# A fitted model's guesses (not first-principles results)

CaNiO9P2Tc in Pnma by ML-r2SCAN+U -> m_e* 9.9 m₀